Surrogate-model predictions for materials that may not exist (not first-principles results):

Calculations on the (112) surface of K3Pu2O7 in I4/mmm with ML-DFT (r2SCAN) yield an E_vac − EF of 4.0 eV.
With ML-DFT (r2SCAN), we obtain for the CuGaMnTe₃(100) surface in #11 an E_vac − EF of 4.8 eV.
With ML-DFT (r2SCAN), we obtain for the MgCu₅Ge₂(110) surface in #123 an E_vac − EF of 4.3 eV.
Calculations on the (01-18) surface of Hf4Sn2N3 in R-3m with ML-DFT (r2SCAN) yield an E_vac − EF of 3.4 eV.